TaP4S5Cl5 (P-1)
functional: ML-r2SCAN + SOC
conduction spin splitting: 0 meV

half-Heusler LiAlSi
functional: ML-r2SCAN + SOC
conduction spin splitting: 0 meV